Estimates for ideal, clean interfaces

TaN(10-10) [P-62m] deposited on tetragonal Ba2TiSi2O8(100) / ML-r2SCAN+rVV10 (remark: this method failed a lab check: work of separation) / work per unit area to separate the interface into two free surfaces: 1.9 J m-2
hexagonal ScTe(10-10) deposited on orthorhombic V3B4(110) / ML-r2SCAN+rVV10 / work per unit area to separate the interface into two free surfaces: 1.44 J m-2
inverse perovskite Ti3AlN(100) deposited on tetragonal BaNb7O9(001) / ML-r2SCAN+rVV10 / work per unit area to separate the interface into two free surfaces: 2.99 J m-2
hexagonal Mg(10-10) deposited on InSe(0001) [P6_3/mmc] / ML-r2SCAN+rVV10 (remark: this method failed a lab check: work of separation) / work per unit area to separate the interface into two free surfaces: 0.39 J m-2
P4/mbm Hf3Si2(110) on Pmn21 WTe2(001) / ML-r2SCAN+rVV10 / work per unit area to separate the interface into two free surfaces: 1.82 J m-2
I4/mmm Ba2ZrO4(001) on Ibam Ba2ZnAs2(010) / ML-r2SCAN+rVV10 / work per unit area to separate the interface into two free surfaces: 0.51 J m-2
P42/nmc ZrO2(100) on P63/mmc SrIn2P2(0001) / ML-r2SCAN+rVV10 / work per unit area to separate the interface into two free surfaces: 0.84 J m-2
cubic In2O3(110) deposited on rhombohedral ZnTiO3(10-14) / ML-r2SCAN+rVV10 / work per unit area to separate the interface into two free surfaces: 1.6 J m-2